compound & space group & case & functional & remark & result \\
\hline
P-4m2 InGaSb2(100) [zincblende (110)] on R-3m NaLuS2(10-14), fit 2 & - & - & ML-r²SCAN+rVV10 with HSE06 band edges & - & valence band lineup (InGaSb2 measured from NaLuS2) 1.8 eV \\
Li2HgSnSe4 & P2/m & - & ML-r²SCAN+rVV10 & - & formation energy -0.7 eV atom⁻¹ \\
Mo & - & dilute Ga dopant & ML-r2SCAN & - & solution energy relative to the elemental solute -0.2 eV \\
amorphous Si52Ti38In10 oxide & - & - & ML-r2SCAN & a learned potential made the glass & formation energy per atom (ΔEf) -2.9 eV atom⁻¹ \\